# Output of a DFT surrogate for materials that may not exist

[ML-r2SCAN+U and HSE06] monoclinic GeTa2O6 (space group P2_1/c, monoclinic): electronic contribution to the dielectric constant = 4.98
[ML-DFT-HSE06] NaCaBiF6 (space group P3): electronic contribution to the dielectric constant = 2.60
[ML-DFT-r2SCAN] tetragonal Rb3H18I2BrN6 (space group I4/m, tetragonal): ε∞ (r2SCAN) = 2.62
[ML-DFT-HSE06] triclinic MgAs2F12 (space group P-1, triclinic): electronic contribution to the dielectric constant = 1.98
[ML-DFT-r2SCAN] monoclinic C14H14AgClN4O6 (space group C2/c, monoclinic): electronic contribution to the dielectric constant = 3.01
[ML-DFT-r2SCAN] monoclinic SrZr2Ga4SiO13 (space group C2/m, monoclinic): electronic contribution to the dielectric constant = 3.44
[ML-DFT-r2SCAN] orthorhombic ScInS3 (space group Fddd, orthorhombic): ε∞ (r2SCAN) = 7.24
[ML-DFT-r2SCAN] rhombohedral Sc2Te2S (space group R-3m, rhombohedral): electronic contribution to the dielectric constant = 9.8
[ML-DFT-r2SCAN] orthorhombic Na2AgAlP2 (space group Cmce, orthorhombic): ε∞ (r2SCAN) = 7.70
[ML-DFT-HSE06] monoclinic Mn2Nb3O8 (space group C2/m, monoclinic): electronic contribution to the dielectric constant = 5.87
[ML-DFT-HSE06] tetragonal CsReO4 (space group I4_1/a, tetragonal): electronic contribution to the dielectric constant = 2.48
[ML-DFT-r2SCAN] Sr3(BO3)P (space group P63/mmc): electronic contribution to the dielectric constant = 4.35
[ML-DFT-HSE06] cubic Cs2NaLaBr6 (space group Fm-3m, cubic): electronic contribution to the dielectric constant = 2.89
[ML-DFT-HSE06] monoclinic GdAu3O6 (space group C2/m, monoclinic): electronic contribution to the dielectric constant = 5.49
[ML-DFT-r2SCAN] trigonal Sr3La5Ti3In2N13 (space group P3, trigonal): electronic contribution to the dielectric constant = 6.97
[ML-DFT-r2SCAN] rhombohedral KRb3YSc3Te8 (space group R-3c, rhombohedral): ε∞ (r2SCAN) = 6.70
[ML-DFT-HSE06] orthorhombic BVO4 (space group C222_1, orthorhombic): electronic contribution to the dielectric constant = 3.14
[ML-DFT-r2SCAN] triclinic BaBiMgF7 (space group P-1, triclinic): ε∞ (r2SCAN) = 2.59
[ML-DFT-r2SCAN] Nd3CuSnS7 (space group P63): electronic contribution to the dielectric constant = 7.06
[ML-DFT-HSE06] triclinic C7H13O8N (space group P1, triclinic): electronic contribution to the dielectric constant = 2.36
[ML-DFT-HSE06] monoclinic FrAuBr4 (space group P2_1/c, monoclinic): electronic contribution to the dielectric constant = 3.92
[ML-DFT-r2SCAN] CaBe4BCN3 (space group R-3m): ε∞ (r2SCAN) = 5.33
[ML-DFT-r2SCAN] triclinic Sc2S6O21 (space group P-1, triclinic): electronic contribution to the dielectric constant = 2.56
[ML-DFT-r2SCAN] rhombohedral PbCaF6 (space group R-3, rhombohedral): electronic contribution to the dielectric constant = 2.16